Values estimated by a neural network for materials that may not exist:

ML-r²SCAN with HSE06's shift run on amorphous 65TiO₂·25B₂O₃·10WO₃ (remark: a learned potential made the glass; this method failed a lab check) finished: estimated Tauc-plot optical bandgap = 4.13 eV
ML-r²SCAN with HSE06's shift run on amorphous Ge40Sb13Te38Se9 (remark: a learned potential made the glass; this method failed a lab check) finished: estimated Tauc-plot optical bandgap = 0.42 eV